README: all listed values are machine-learned estimates of what the stated method would give and should not be cited as calculations or measurements. Some random noise has been added.

The entry for Au(001) on TaB(101) (CrB structure) with N impurities at 3.8e14 cm⁻² trapped beneath the film (remark: not checked against measurements) records the ML-estimated r2SCAN interfacial work of separation (both surfaces relaxed, impurity retained by the one that binds it more strongly) as 1.67 J/m2.
ML-estimated r2SCAN+rVV10 relaxed work of separation (impurity left on the energetically preferred surface) for Rh(001) bonded to anti-rutile-type Ti2N(111) with C at an areal density of 10.1 nm^-2 in between (remark: this method has passed no lab check, and failed one on pairs that react): about 3.6 J/m2.
For the interfacial work of separation (both surfaces relaxed, impurity retained by the one that binds it more strongly) of La(001) on GaN(11-20) (wurtzite structure) with N at an areal density of 2.6 nm^-2 where the two meet (remark: not checked against measurements), ML-estimated r2SCAN yields 2.33 J/m2.
Evaluating the work of separation for Au(111) on MoB(112) (α-MoB structure) with H at a dose of 1.0e15 cm^-2 between them (remark: this method has passed no lab check, and failed one on pairs that react) with ML-estimated r2SCAN+rVV10 gives 1.46 J/m2.
At the ML-estimated r2SCAN level, the relaxed separation energy per unit area for the Tl(0001)/TiC(001) (rock salt structure) interface with 2.0e14 atoms/cm² of H (remark: not checked against measurements) is 0.79 J/m².
The value we adopt for the ML-estimated r2SCAN work of separation (relaxed separated slabs minus the joined interface, per unit area, with the impurity on its preferred side) of a film of Bi(0001) on MgB-ended aluminium diboride-type MgB2(10-14) with 11.7 atoms/nm² of C at the interface (remark: not checked against measurements) is 0.18 J/m².
For reference, the ML-estimated r2SCAN+rVV10 relaxed interfacial work of separation for Ir(111) on K2NiF4-type Sr2TiO4(001) with an amount of S equivalent to 0.29 ML trapped beneath the film (remark: this method failed a lab check: a work of adhesion's change between two substrates) is 0.6 J/m².
Next is the Ga(010)-on-4H-type SiC(11-20) interface carrying N at a coverage of 1.50 ML (remark: not checked against measurements), where ML-estimated r2SCAN puts the relaxed interfacial work of separation at about 2.07 J/m2.
Question: For In(101) deposited over H at a coverage of 2/3 ML on Ti-ended Mn5Si3-type Ti5Si3(0001) (remark: not checked against measurements), what is the relaxed interfacial work of separation in ML-estimated r2SCAN? Answer: 1.2 J/m2.
For the work of separation of an interface holding O at a coverage of 0.90 ML between Ga(010) and Ta-ended tungsten carbide-type TaN(10-11) (remark: not checked against measurements), ML-estimated r2SCAN yields 0.93 J/m².
Here the work of separation (relaxed separated slabs minus the joined interface, per unit area, with the impurity on its preferred side) for the Cr(110)/TiO2(100) (rutile structure) boundary decorated with 2.5 Cr atoms per square nanometre (remark: this method failed a lab check: a work of adhesion's change between two substrates) is given by ML-estimated r2SCAN+rVV10 as 1.51 J/m2.
ML-estimated r2SCAN+rVV10 | Cd(0001)/baddeleyite-type HfO2(001) with 11.4 atoms of F per square nanometre between film and substrate (remark: this method failed a lab check: a work of adhesion's change between two substrates) | relaxed work of separation | 1.72 J/m²
The value we adopt for the ML-estimated r2SCAN+rVV10 relaxed work of separation of Nb(110) on rock salt-type TiN(001) with N impurities at 7.8e14 cm⁻² between them (remark: this method has passed no lab check, and failed one on pairs that react) is 2.0 J/m2.
